Output of a DFT surrogate for possibly hypothetical materials.

orthorhombic HfCu₂Ga₃ (space group No. 65) by ML-r²SCAN => plasma frequency 5.38 eV
SrPdCu4 (space group P-6m2) by ML-r²SCAN => plasma frequency 5.14 eV
cubic CrMnCoGa (space group No. 216) by ML-r²SCAN => plasma frequency 3.98 eV
In6Pd3Au (space group P21/m) by ML-r²SCAN => plasma frequency 5.23 eV
tetragonal CaRh₂Sb₂ (space group No. 129) by ML-r²SCAN => plasma frequency 3.96 eV
orthorhombic Y₅NbRu₆ (space group No. 71) by ML-r²SCAN => plasma frequency 5.40 eV
rhombohedral LaFe₂Al (space group No. 166) by ML-r²SCAN => plasma frequency 3.18 eV
hexagonal MgCoIr₆ (space group No. 187) by ML-r²SCAN => plasma frequency 4.00 eV
hexagonal UFeAl (space group No. 189) by ML-r²SCAN => plasma frequency 2.30 eV
Ta8Ni7Rh14W7 (space group Cmcm) by ML-r²SCAN => plasma frequency 2.73 eV
hexagonal Hf₄AlC₂Te (space group No. 187) by ML-r²SCAN => plasma frequency 3.61 eV
tetragonal NdSc₃Si₄Mo₄ (space group No. 136) by ML-r²SCAN => plasma frequency 2.26 eV
orthorhombic Ta₆Sn₅Nb (space group No. 71) by ML-r²SCAN => plasma frequency 3.43 eV
orthorhombic ordered Ga₂.₇₅In₂.₂₅Cu (space group No. 65) by ML-r²SCAN => plasma frequency 6.35 eV
cubic BaIn₂Zn (space group No. 225) by ML-r²SCAN => plasma frequency 4.97 eV
SnSb2Te (space group R-3m) by ML-r²SCAN+rVV10 => plasma frequency 5.11 eV
SrPd4Al6 (space group P-6m2) by ML-r²SCAN => plasma frequency 5.10 eV
trigonal LaMg₂GaRhAu₄ (space group No. 156) by ML-r²SCAN => plasma frequency 4.50 eV
trigonal SrAlPt₂Ga₂ (space group No. 164) by ML-r²SCAN => plasma frequency 5.69 eV
hexagonal ErNb₁₆AlPtRh₂ (space group No. 187) by ML-r²SCAN => plasma frequency 2.94 eV
Ba4MgZn2Al (space group R-3m) by ML-r²SCAN => plasma frequency 3.09 eV
tetragonal HfNi₂Ga₂ (space group No. 139) by ML-r²SCAN => plasma frequency 5.51 eV
orthorhombic BaTl₂Ga (space group No. 59) by ML-r²SCAN => plasma frequency 3.44 eV
Sc4CoAg3 (space group P4/mmm) by ML-r²SCAN => plasma frequency 4.50 eV